Estimates for ideal, clean interfaces

estimated r2SCAN+rVV10 gives Ni(111) on Ti-ended Ti5Si3(10−11) (Mn5Si3 structure) (remark: this method has passed no lab check, and failed one on pairs that react) a work of separation (WoS) of 4.28 J m-2.